Estimates for ideal, clean interfaces

titanium dioxide (101) [I4_1/amd] on a rhombohedral RbHoO2(10-14) substrate
functional: ML-r²SCAN+rVV10
work of interfacial separation: 1.02 J m-2

Pm-3m ScPt3(111) on Fd-3m YPt2(111)
functional: ML-r²SCAN+rVV10
work of interfacial separation: 3.87 J m-2

tantalum nitride (10-11) [P-6m2] on a tetragonal lutetium phosphate (110) substrate
functional: ML-r²SCAN+rVV10
remark: this method failed a lab check: work of separation
work of interfacial separation: 1.6 J m-2

cubic tantalum nitride (100) on a hexagonal PtSn(10-10) substrate
functional: ML-r²SCAN+rVV10
work of interfacial separation: 1.4 J m-2